A fitted model's guesses for real and hypothetical materials (not first-principles results)

We ran ML-r2SCAN on NiCo2Fe2Al5Nb in Pmn2_1 and found that its imaginary part of the interband dielectric function at 3 eV is 14.0. When Al3Cu2YTi2Sc in Amm2 is calculated with ML-r2SCAN, the imaginary part of the interband dielectric function at 3 eV is 11.6. When ordered Ca0.75Sr0.25Pd in P4/mmm is calculated with ML-r2SCAN, the imaginary part of the interband dielectric function at 3 eV is 5.17. We ran ML-r2SCAN on Ti6Mg6N6Cl in F-43m and found that its imaginary part of the interband dielectric function at 3 eV is 7.62. When Dy4Si3GePd4 in P1 is calculated with ML-r2SCAN, the imaginary part of the interband dielectric function at 3 eV is 12.8. When Ba15HfAl2Ga12 in P42/mmc is calculated with ML-r2SCAN, the imaginary part of the interband dielectric function at 3 eV is 8.4. When MgAu12Cu3 in P4/mmm is calculated with ML-r2SCAN, the imaginary part of the interband dielectric function at 3 eV is 9.2. When PtNbHf2 in P4/mmm is calculated with ML-r2SCAN, the imaginary part of the interband dielectric function at 3 eV is 12.6. When Pd2Mg2As3 in Cmcm is calculated with ML-r2SCAN, the imaginary part of the interband dielectric function at 3 eV is 13.3. When SmFGe in Pnma is calculated with ML-r2SCAN, the imaginary part of the interband dielectric function at 3 eV is 10.4. We ran ML-r2SCAN on Zn2Au5Ca in Immm and found that its imaginary part of the interband dielectric function at 3 eV is 4.94. We ran ML-r2SCAN on Sc4CNSe2 in P2/m and found that its imaginary part of the interband dielectric function at 3 eV is 7.04. We ran ML-r2SCAN on Rh6CrV in P-6m2 and found that its imaginary part of the interband dielectric function at 3 eV is 25.6. We ran ML-r2SCAN on Pd2MgBa in Pmmn and found that its imaginary part of the interband dielectric function at 3 eV is 8.2. We ran ML-r2SCAN on MgZr6Si2Ag2Ir6 in C2/m and found that its imaginary part of the interband dielectric function at 3 eV is 17.4. We ran ML-r2SCAN on InAu4 in I4/m and found that its imaginary part of the interband dielectric function at 3 eV is 7.8.